Machine-learning estimates for possibly hypothetical materials (not simulated directly):

YNiSi3 (space group Cmmm); ML-r2SCAN, quasi-harmonic to first order; αV/3 at 300 K (r2SCAN) 9 10⁻⁶/K
Cu₃Co₃Te₈ (space group R3̄m, rhombohedral), Co_Te–Te_Co double antisite, charge: 0; ML-r2SCAN+rVV10; formation energy of a pair of neighbouring anti-site defects 3.1 eV
ScAgAuGa (210) (space group F4̄3m, cubic); ML-r²SCAN; surface energy γ 1.2 J m⁻²
amorphous Nb59Si29P12 oxide; ML-r²SCAN (remark: a learned potential made the glass); static k value 12
a-HfS₂/Ge insulator-semiconductor interface; ML-r2SCAN with hybrid band edges (remark: a learned potential made the glass; this method failed a lab check); conduction band offset ΔEc (positive if lower in Ge) 1.6 eV
RbSnBrCl₂ (space group P2₁/m, monoclinic); ML-r2SCAN+rVV10; average electron effective mass 0.7 m_0
MoN/ZnSe(001) interface; ML-r²SCAN; interfacial energy γ -2.2 J m⁻²
melt-quenched amorphous SiZrOxNy (Si:Zr = 95:5, O:N = 80:20); ML-r2SCAN+rVV10 (remark: a learned potential made the glass); Young modulus 97 GPa
RbTbSe₂(101̄1) [R3̄m]/Si₃Ge(112) [P4̄m2] [diamond structure (110)] interface; ML-r2SCAN+rVV10 with HSE06 band edges (remark: 4f levels left out); valence band offset ΔEv (positive if lower in Si₃Ge) -1.2 eV
K3Sb (space group Fm-3m); ML-r2SCAN and r2SCAN+rVV10; static dielectric constant 15
Cs₂Rb₂MgCl₆ (space group P3̄c1, trigonal), neutral Cl vacancy defect, Cl-rich; ML-r2SCAN+rVV10; defect formation energy 4.7 eV
Ba₁₂NiRu₃O₂₈ (space group P1, triclinic); ML-r²SCAN; shear elastic modulus 29 GPa
K₃Li₃TaAg₃S₇ (space group Pnma, orthorhombic), K vacancy defect; ML-r2SCAN+rVV10 with HSE06 band edges (remark: further charges may be stable); (0/−1) acceptor level above the valence band 0.4 eV
ZnS0.375Te0.625/In0.625Al0.375As0.875P0.125 on GaP(001); ML-HSE06 + spin-orbit coupling (remark: this method failed a lab check); conduction band offset ΔEc (positive if lower in ZnS₀.₃₇₅Te₀.₆₂₅) -0.4 eV
RuPAs (space group P212121), (102) surface; ML-RPBE; ΔE_H (RPBE) -0.3 eV
crystalline Co3Cu on amorphous Al2O3 with 2 O/nm² between them; ML-r²SCAN (remark: a learned potential made the glass); unrelaxed W_sep 1.6 J m⁻²